Calculated results with some random noise added

crystal & symmetry & system & theory & remark & result \\
\hline
θ-Al2O3 & C2/m & Mg_{Al}-Si_{Al} & approximate hybrid DFT (HSE06) & - & transition level (0/2-) above Ev 6.84 eV \\
4H-SiC & P6_3mc & Ga_{Si}-O_{C} & approximate hybrid DFT (HSE06) & - & pairing energy (isolated defects minus complex) for Ga_{Si}⁻ + O_{C}²⁺ → (Ga_{Si}–O_{C})⁺ 1.55 eV \\
polar orthorhombic HfO2 & Pca2_1 & N_{O}-V_{O} & approximate hybrid DFT (HSE06) & the host may rearrange around N_O–v_O(+7); N_O–v_O(+7) may not be converged; the host may rearrange around N_O(+7); N_O(+7) may not be converged; a level of N_O–v_O may be missing & pairing energy (isolated defects minus complex) for Fermi level at the host's own trapped hole's level -1.12 eV \\
β-Ga2O3 & C2/m & Be on Ga's site next to S on O's site & approximate hybrid DFT (HSE06) & - & pairing energy (isolated defects minus complex) for neutral defects 1.22 eV \\
HfZrO4 & Pc & Al_{Zr}-C_{O}, atomically ordered alloy & approximate hybrid DFT (HSE06) & - & transition level (3+/0) above Ev 3.63 eV \\
GaN & - & B_{Ga}-Zn_{Ga} & approximate hybrid DFT (HSE06) & - & pairing energy (isolated defects minus complex) for neutral defects 0.36 eV \\
BN & F-43m & O on N's site next to a vacancy of B & approximate hybrid DFT (HSE06) & - & pairing energy (isolated defects minus complex) for O_{N}⁺ + V_{B}²⁻ → (O_{N}–V_{B})⁻ 3.86 eV \\
bixbyite In2O3 & - & Zn_{In}-Zn_{In} & approximate hybrid DFT (HSE06) & the host may rearrange around Zn_In–Zn_In(+2); the host may rearrange around Zn_In–Zn_In(+1) & double donor level (2+/+) above Ev 0.35 eV \\
diamond cubic Si & Fd-3m & As on Si's site next to Zn on Si's site & approximate hybrid DFT (HSE06) & - & donor level (+/0) above Ev 0.01 eV \\